Neural-network predictions:

Formula & Theory & Remark & Φ$_{Bn}$ [eV] \\
\hline
PtTe–single-layer BiOCl interface & ML-r2SCAN+rVV10 with HSE06 band edges & this method failed a lab check & 0.15 \\
monolayer SnSe on Cu3Au(111) & ML-r2SCAN+rVV10 with HSE06 band edges & this method failed a lab check & 0.81 \\
Ni(111)–single-layer SnSe interface & ML-r2SCAN+rVV10 with HSE06 band edges & this method failed a lab check & 0.59 \\
monolayer GaS on Os(0001) & ML-r2SCAN+rVV10 with HSE06 band edges & this method failed a lab check & 0.78 \\
TaS$_2$–single-layer WSe$_2$ interface & ML-r2SCAN+rVV10 with HSE06 band edges & this method failed a lab check & 1.94 \\
monolayer SnS on Al(100) & ML-r2SCAN+rVV10 with HSE06 band edges & this method failed a lab check & 0.94 \\
Ru(10$\bar{1}$0)–single-layer phosphorene interface & ML-r2SCAN+rVV10 with HSE06 band edges & this method failed a lab check & 0.58 \\
Zn(0001)–single-layer PdSe$_2$ interface & ML-r2SCAN+rVV10 with HSE06 band edges & this method failed a lab check & 0.72 \\
NiSi$_2$(111)–single-layer BiOI interface & ML-r2SCAN+rVV10 with HSE06 band edges & this method failed a lab check & -0.25 \\
Ti(10$\bar{1}$1)–single-layer PtSe$_2$ interface & ML-r2SCAN+rVV10 with HSE06 band edges & this method failed a lab check & 1.68 \\
monolayer MoTe2 on Bi(0001) & ML-r2SCAN+rVV10 with HSE06 band edges & this method failed a lab check & 0.30 \\
PtTe–single-layer TiS$_3$ interface & ML-r2SCAN+rVV10 with HSE06 band edges & this method failed a lab check & 0.36 \\
Nb(100)–single-layer α-In$_2$Se$_3$ (tetrahedral In down) interface & ML-r2SCAN+rVV10 with HSE06 band edges & this method failed a lab check & 0.38 \\
monolayer InSe on Ni(100) & ML-r2SCAN+rVV10 with HSE06 band edges & this method failed a lab check & 0.58 \\
Au(100)–single-layer WSSe (Se side down) interface & ML-r2SCAN+rVV10 with HSE06 band edges & this method failed a lab check & 1.14 \\
Cu(100)–single-layer SnS interface & ML-r2SCAN+rVV10 with HSE06 band edges & this method failed a lab check & 0.76 \\
TaSe$_2$–single-layer BiOI interface & ML-r2SCAN+rVV10 with HSE06 band edges & this method failed a lab check & 0.76 \\
ZrTe$_2$–single-layer MoS$_2$ interface & ML-r2SCAN+rVV10 with HSE06 band edges & this method failed a lab check & 0.82 \\
monolayer MoSi2N4 on TiSe2 & ML-r2SCAN+rVV10 with HSE06 band edges & this method failed a lab check & 1.79 \\
Al(111)–single-layer PtS$_2$ interface & ML-r2SCAN+rVV10 with HSE06 band edges & this method failed a lab check & 0.97 \\
Au(110)–single-layer ZrS$_3$ interface & ML-r2SCAN+rVV10 with HSE06 band edges & this method failed a lab check & 0.11 \\
CoSi$_2$(111)–single-layer MoS$_2$ interface & ML-r2SCAN+rVV10 with HSE06 band edges & this method failed a lab check & 0.98 \\
monolayer ZrNCl on Nb2CS2 & ML-r2SCAN+rVV10 with HSE06 band edges & this method failed a lab check & 1.11 \\
Ag(100)–single-layer Bi$_2$Te$_3$ interface & ML-r2SCAN+rVV10 with HSE06 band edges & this method failed a lab check & -0.81 \\